Surrogate-model predictions

{"formula": "cubic CsPbCl3(110) with a tetragonal Zr5Te4(100) overlayer", "xc": "ML-r²SCAN+rVV10", "remark": "this method failed a lab check: work of separation", "work of separation [J/m²]": 0.49}
{"formula": "cubic NaBr(100) with a trigonal SrMg2Bi2(0001) overlayer", "xc": "ML-r²SCAN+rVV10", "work of separation [J/m²]": 0.43}
{"formula": "cubic SrHg(110) with a hexagonal MoN(10-11) overlayer", "xc": "ML-r²SCAN+rVV10", "work of separation [J/m²]": 2}
{"formula": "cubic Rb2TeCl6(110) with a monoclinic Cu6Sn5(100) overlayer", "xc": "ML-r²SCAN+rVV10", "remark": "this method failed a lab check: work of separation", "work of separation [J/m²]": 0.39}
{"formula": "Mo-terminated Mo2B(001)/Zn(0001) interface", "xc": "ML-r²SCAN+rVV10", "remark": "this method has passed no lab check, and failed one on pairs that react", "work of separation [J/m²]": 3.3}
{"formula": "P63/mmc Ru(0001) on F-43m ZnSe(110)", "xc": "ML-r²SCAN+rVV10", "remark": "this method failed a lab check: work of separation", "work of separation [J/m²]": 1.75}
{"formula": "P2/c NiWO4(120) on Pmc21 AlInN2(010) [wurtzite (10-10)]", "xc": "ML-r²SCAN+rVV10", "work of separation [J/m²]": 1.36}
{"formula": "tetragonal Mo2B(001) with an anti-ThCr2Si2-type Gd2BiO2(001) overlayer", "xc": "ML-r²SCAN+rVV10", "work of separation [J/m²]": 3.52}
{"formula": "Fm-3m Ag(100) on Pna21 ZnCl2(100)", "xc": "ML-r²SCAN+rVV10", "remark": "this method failed a lab check: work of separation", "work of separation [J/m²]": 0.81}
{"formula": "monoclinic Ga4GeO8(001) with a zircon-type ZrSiO4(110) overlayer", "xc": "ML-r²SCAN+rVV10", "work of separation [J/m²]": 1.72}
{"formula": "defect chalcopyrite ZnAl2Te4(100) with a tetragonal LaOF(001) overlayer", "xc": "ML-r²SCAN+rVV10", "work of separation [J/m²]": 0.66}
{"formula": "tetragonal PaAs2(001) with a hexagonal MoC(10-10) overlayer", "xc": "ML-r²SCAN+rVV10", "work of separation [J/m²]": 2.7}
{"formula": "Fm-3m NiSi2(111) on Fd-3m CoAl2O4(110)", "xc": "ML-r²SCAN+rVV10", "remark": "this method failed a lab check: work of separation", "work of separation [J/m²]": 1.46}
{"formula": "rhombohedral YOF(0001) with a tetragonal Ga2Te5(101) overlayer", "xc": "ML-r²SCAN+rVV10", "work of separation [J/m²]": 0.22}
{"formula": "orthorhombic Ca2Ge(011) with an orthorhombic TiSi(110) overlayer", "xc": "ML-r²SCAN+rVV10", "remark": "this method failed a lab check: work of separation", "work of separation [J/m²]": 1.67}
{"formula": "cubic SrF2(111) with a hexagonal close-packed Lu(0001) overlayer", "xc": "ML-r²SCAN+rVV10", "remark": "this method failed a lab check: work of separation", "work of separation [J/m²]": 0.86}
{"formula": "face-centered cubic Pt(100) with a tetragonal YB4(110) overlayer", "xc": "ML-r²SCAN+rVV10", "work of separation [J/m²]": 4.76}
{"formula": "rhombohedral Sb(0001) with a cubic Co2MnSi(111) overlayer", "xc": "ML-r²SCAN+rVV10", "work of separation [J/m²]": 2.36}
{"formula": "matlockite-type NdOCl(001) with a tetragonal HfSiS(001) overlayer", "xc": "ML-r²SCAN+rVV10", "remark": "this method failed a lab check: work of separation", "work of separation [J/m²]": 0.28}
{"formula": "cubic CsPbCl3(100) with an orthorhombic CoB(110) overlayer", "xc": "ML-r²SCAN+rVV10", "remark": "this method failed a lab check: work of separation", "work of separation [J/m²]": 1.03}
{"formula": "orthorhombic Bi2TeO5(100) with a B3 BeTe(100) overlayer", "xc": "ML-r²SCAN+rVV10", "work of separation [J/m²]": 1.03}
{"formula": "tetragonal AlInAs2(100) [zincblende (110)] with a tetragonal SnF4(001) overlayer", "xc": "ML-r²SCAN+rVV10", "work of separation [J/m²]": 0.93}
{"formula": "cubic YB12(111) with an α-Ga(001) overlayer", "xc": "ML-r²SCAN+rVV10", "work of separation [J/m²]": 2.61}
{"formula": "cubic TiW(100) [bcc (100)] with a tetragonal NbRu(111) overlayer", "xc": "ML-r²SCAN+rVV10", "work of separation [J/m²]": 5.45}